# Properties predicted by machine learning for materials that may not exist

[ML-r2SCAN+rVV10] cubic SrTiO3 (100)/tetragonal TiAl3 (001) stack (remark: this method failed a lab check): W_sep = 2.7 J/m²
[ML-HSE06 hybrid DFT] Sc2HfPt3SnSb2 (space group I-4m2): predicted energy band gap = 1.0 eV
[ML-r2SCAN+rVV10] K3YDy2Te6 (space group P4mm): mh* = 0.5 m₀
[ML-r2SCAN+rVV10] amorphous Hf77Zr20Mg3 oxynitride with 7% N (remark: a learned potential made the glass): energy of formation = -3.5 eV/atom
[ML-r2SCAN with HSE06's shift] amorphous As23Ge15Se62 (remark: a learned potential made the glass; this method failed a lab check): predicted E_Tauc = 1.7 eV
[ML-r2SCAN+rVV10 with HSE06 band edges] B2 HoRh (110) on top of orthorhombic Sb2S3 (100) (remark: this method failed a lab check; 4f levels left out): φBn = 0.5 eV
[ML-HSE06 hybrid DFT] Li4MgN2 (space group R-3m): predicted energy band gap = 2.7 eV
[ML-r2SCAN+rVV10] Mg5Pt5Sb (space group P3m1): bulk modulus B0 = 120 GPa
[ML-HSE06 hybrid DFT] HoZnGaNiO6 (space group I4) (remark: 4f levels left out): predicted energy band gap = 2.4 eV
[ML-r2SCAN meta-GGA] gold (space group Fm-3m), Hf as a dilute alloying solute: solution energy referenced to the solute's elemental chemical potential = -1.8 eV
[ML-r2SCAN meta-GGA] InIrCuZn (space group C2/m): plasma frequency = 5.7 eV
[ML-r2SCAN meta-GGA] InCo2Ir2C (space group I4/mmm): enthalpy of formation = 0.1 eV/atom
[ML-r2SCAN+rVV10] TiN (001)/MoSi-ended Mo3Si (001) interface (remark: this method failed a lab check): W_sep = 2.3 J/m²
[ML-r2SCAN meta-GGA] K5V3CrF17 (space group P212121): electron effective mass m* = 36 m₀
[an ML model of a dielectric-dependent hybrid + spin-orbit coupling] Sr0.5Pb0.5Zr0.5Hf0.5O3–Ba0.5Sr0.5Zr0.75Sn0.25O3 heterointerface, pseudomorphic on SrZr0.5Hf0.5O3(001) (remark: this method failed a lab check): ΔEc (Ba0.5Sr0.5Zr0.75Sn0.25O3 relative to Sr0.5Pb0.5Zr0.5Hf0.5O3) = 0.5 eV
[ML-r2SCAN+rVV10] magnesium chloride (space group Ibam) (remark: without LO-TO splitting): highest optical phonon frequency at Γ = 388 cm⁻¹
[ML-r2SCAN, without spin-orbit coupling, over all directions] Pb2La2O7 (space group Fd-3m): electron effective mass m* = 0.4 m₀
[ML-r2SCAN+rVV10] La2Tl2P3S7O4 (space group Ama2): direction-averaged phonon thermal conductivity of the isotopically pure crystal at 300 K from the Boltzmann transport equation with r2SCAN = 0.5 W m-1 K-1
[ML-r2SCAN meta-GGA] NaCaCuH6 (space group P-3m1): εs = 10
[ML-r2SCAN+D3] amorphous Se0.5Si0.25Te0.25 (remark: a learned potential made the glass): predicted gap without tail states = 1.7 eV
[ML-r2SCAN+rVV10] TiAl(101) on Y2SiO5(001) (X2 oxyorthosilicate structure) (remark: this method failed a lab check): W_sep = 1.3 J/m²
[an ML model of a dielectric-dependent hybrid + spin-orbit coupling] β-Al0.5In0.25Ga1.25O3–β-Ga0.5Al1.5O3 heterointerface, pseudomorphic on β-Al1.25Ga0.75O3(010) (remark: this method failed a lab check): ΔEc (β-Al1.5Ga0.5O3 relative to β-Al0.5In0.25Ga1.25O3) = 1.4 eV
[ML-r2SCAN meta-GGA] BaAl4Se7 (space group Pmn21) (remark: without LO-TO splitting): highest optical phonon frequency at Γ = 442 cm⁻¹
[ML-r2SCAN meta-GGA] ZnBeSe2 (space group Cm), (2 0 1)-oriented surface: surface formation energy = 0.5 J/m²
[ML-r2SCAN meta-GGA] Hf3CO (space group R3m), (01-18)-oriented surface: work function φ = 3.2 eV
[ML-r2SCAN+rVV10] CsNaPdAs2 (space group Cmcm): mh* = 0.7 m₀
[ML-HSE06 + spin-orbit coupling] In0.75Ga0.25As0.8125P0.1875–Ga0.25In0.75As heterointerface, pseudomorphic on GaSb(001) (remark: this method failed a lab check): ΔEc (In0.75Ga0.25As relative to In0.75Ga0.25As0.8125P0.1875) = -0.1 eV
[ML-r2SCAN meta-GGA] Ru2PdSn (space group P4/mmm): predicted energy band gap = 0.0 eV
[ML-r2SCAN, without spin-orbit coupling, over all directions] SrHf3Zn12Ge5O29 (space group P1): electron effective mass m* = 0.4 m₀
[ML-r2SCAN+rVV10] SrSc2Te4 (space group Fd-3m): direction-averaged phonon thermal conductivity of the isotopically pure crystal at 300 K from the Boltzmann transport equation with r2SCAN = 1.4 W m-1 K-1
[ML-r2SCAN+rVV10] InGeS3 (space group P-31m), neutral point defect v(S), S-rich: defect formation energy = 1.8 eV
[ML-r2SCAN meta-GGA] NaLaSb4O12 (space group P21/c): electron effective mass m* = 0.4 m₀